Estimates for ideal, clean interfaces

P63/mcm Zr5Al3C(0001) on I4/mmm Pa(110) / ML-predicted r²SCAN+rVV10 / interface separation energy 3.68 J/m2
orthorhombic CoB(001) with an orthorhombic PtGe(001) overlayer / ML-predicted r²SCAN+rVV10 / interface separation energy 3.25 J/m2